Machine-learning estimates, not calculations

Within surrogate HSE06, arsenic replacing oxygen neighboring fluorine replacing oxygen in sinoite (disilicon dinitride oxide) is found to have an Eb (positive means attraction) for Fermi level at the valence band maximum of -0.59 eV.
Within surrogate HSE06, a manganese interstitial defect neighboring a nitrogen interstitial defect in theta-aluminium oxide is found to have an Eb (positive means attraction) for Fermi level at the conduction band minimum of 0.34 eV.
Within surrogate HSE06, substitutional boron neighboring substitutional platinum in germanium-I is found to have an Eb (positive means attraction) for B_Ge⁻ + Pt_Ge⁻ -> (B_Ge–Pt_Ge)²⁻ of -0.31 eV.
Within ML-predicted HSE06, Be on Hf's site next to Si on Hf's site in HfZrO4 (Pc) (an ordered alloy) is found to have an Eb (positive means attraction) for neutral pair from neutral constituents of 1.3 eV.
Sulfur replacing nitrogen neighboring silicon on the nitrogen site in β-trisilicon tetranitride (P6₃/m) was studied in ML-estimated HSE06, where its Eb (positive means attraction) for Fermi level at the valence band maximum equals -0.64 eV.
Within ML-HSE06, substitutional aluminum neighboring a sodium interstitial defect in diamond cubic elemental silicon is found to have an Eb (positive means attraction) for Al_Si⁻ + Naᵢ⁺ -> (Al_Si–Naᵢ)⁰ of 0.57 eV.
Within ML-estimated HSE06, an iron interstitial defect neighboring a vanadium interstitial defect in HfO₂ (hafnium dioxide) (Pca2₁) is found to have an Eb (positive means attraction) for Fermi level at the conduction band minimum of 0.04 eV.
Within estimated HSE06, fluorine replacing phosphorus neighboring a nickel interstitial defect in zincblende gallium(III) phosphide is found to have an Eb (positive means attraction) for neutral pair from neutral constituents of 0.84 eV.
Gallium replacing zinc neighboring tin replacing zinc in wurtzite zinc(II) oxide was studied in estimated HSE06, where its Eb (positive means attraction) for Ga_Zn⁺ + Sn_Zn⁺ -> (Ga_Zn–Sn_Zn)²⁺ equals -0.49 eV.
Calcium replacing gallium neighboring a carbon interstitial defect in wurtzite gallium(III) nitride was studied in ML-predicted HSE06, where its Eb (positive means attraction) for Fermi level at the valence band maximum equals 1.1 eV.
P on Sb's site next to interstitial Li in zinc-blende GaSb (F-43m) was studied in ML-HSE06, where its Eb (positive means attraction) for Fermi level at the conduction band minimum equals -0.03 eV.
Within ML-estimated HSE06, molybdenum replacing indium neighboring scandium replacing indium in cubic indium(III) phosphide (F4̄3m) is found to have an Eb (positive means attraction) for Fermi level in the middle of the gap of 0.05 eV.
Interstitial F next to interstitial O in bixbyite In2O3 (Ia-3) was studied in surrogate HSE06, where its Eb (positive means attraction) for Fᵢ⁻ + Oᵢ⁰ -> (Fᵢ–Oᵢ)⁻ equals 0.24 eV.
Within ML-HSE06, As on O's site next to interstitial N in cubic Y2O3 (Ia-3) is found to have an Eb (positive means attraction) for As_O⁴⁺ + Nᵢ²⁺ -> (As_O–Nᵢ)⁶⁺ of -0.44 eV.
Bismuth replacing carbon neighboring gallium replacing silicon in 4H-carborundum (P6₃mc) was studied in ML-estimated HSE06, where its Eb (positive means attraction) for neutral pair from neutral constituents equals 3.18 eV.
Strontium replacing silicon neighboring a sodium interstitial defect in zincblende Si₀.₅Ge₀.₅ (F4̄3m) (long-range-ordered alloy) was studied in surrogate HSE06, where its Eb (positive means attraction) for Sr_Si⁻ + Naᵢ⁺ -> (Sr_Si–Naᵢ)⁰ equals 0.69 eV.
A copper interstitial defect neighboring a fluorine interstitial defect in quartz (silicon dioxide) (P3₂21) was studied in ML-estimated HSE06, where its Eb (positive means attraction) for neutral pair from neutral constituents equals 5.87 eV.
Within estimated HSE06, Nb on Al's site next to interstitial N in wurtzite AlN (P63mc) is found to have an Eb (positive means attraction) for Nb_Al⁰ + Nᵢ⁻ -> (Nb_Al–Nᵢ)⁻ of 1.99 eV.
Magnesium replacing aluminum neighboring scandium replacing aluminum in cubic aluminium arsenide was studied in estimated HSE06, where its Eb (positive means attraction) for Mg_Al⁻ + Sc_Al⁰ -> (Mg_Al–Sc_Al)⁻ equals 0.01 eV.
Within ML-HSE06, lanthanum replacing zirconium neighboring a copper interstitial defect in baddeleyite (zirconium oxide) is found to have an Eb (positive means attraction) for neutral pair from neutral constituents of 4.4 eV.
Magnesium replacing gallium neighboring tantalum replacing gallium in zincblende gallium(III) arsenide was studied in surrogate HSE06, where its Eb (positive means attraction) for Fermi level at the conduction band minimum equals 0.07 eV.
Magnesium replacing scandium neighboring a scandium-site vacancy in cubic scandium(III) oxide (Ia3̄) was studied in ML-predicted HSE06, where its Eb (positive means attraction) for neutral pair from neutral constituents equals 1.06 eV.
Within ML-predicted HSE06, phosphorus replacing titanium neighboring a nickel interstitial defect in rutile titania is found to have an Eb (positive means attraction) for neutral pair from neutral constituents of 0.5 eV.
Within ML-estimated HSE06, magnesium replacing zinc neighboring an oxygen self-interstitial in InGaZnO₄ (indium gallium zinc oxide) (P2/m) (long-range-ordered alloy) is found to have an Eb (positive means attraction) for Fermi level at the valence band maximum of 0.29 eV.
Tungsten replacing germanium neighboring a sodium interstitial defect in α-quartz germanium oxide was studied in surrogate HSE06, where its Eb (positive means attraction) for W_Ge⁰ + Naᵢ⁺ -> (W_Ge–Naᵢ)⁺ equals 0.33 eV.
Copper replacing tin neighboring a tin-site vacancy in rutile stannic oxide was studied in estimated HSE06, where its Eb (positive means attraction) for Cu_Sn²⁻ + V_Sn⁻ -> (Cu_Sn–V_Sn)³⁻ equals 1.1 eV.
Within ML-estimated HSE06, gallium replacing oxygen neighboring a beryllium interstitial defect in alpha-stannous oxide is found to have an Eb (positive means attraction) for Fermi level at the conduction band minimum of 1.03 eV.
Within estimated HSE06, aluminum replacing tungsten neighboring carbon replacing selenium in 2H-tungsten(IV) selenide (P6₃/mmc) is found to have an Eb (positive means attraction) for Al_W⁻ + C_Se⁰ -> (Al_W–C_Se)⁻ of 0.34 eV.
Tungsten replacing zirconium neighboring a cobalt interstitial defect in zircon-type ZrSiO₄ was studied in estimated HSE06, where its Eb (positive means attraction) for W_Zr⁰ + Coᵢ⁺ -> (W_Zr–Coᵢ)⁺ equals 0.68 eV.
Within ML-estimated HSE06, a vacancy of N next to interstitial Cl in h-BN (P63/mmc) is found to have an Eb (positive means attraction) for V_N⁻ + Clᵢ⁻ -> (V_N–Clᵢ)²⁻ of 1.84 eV.
Within surrogate HSE06, Cl on Se's site next to Hf on Zn's site in zinc-blende ZnSe (F-43m) is found to have an Eb (positive means attraction) for Cl_Se⁺ + Hf_Zn²⁺ -> (Cl_Se–Hf_Zn)³⁺ of -0.85 eV.
Fluorine replacing sulfur neighboring iron replacing zinc in zincblende zinc(II) sulfide was studied in estimated HSE06, where its Eb (positive means attraction) for Fermi level at the valence band maximum equals -0.19 eV.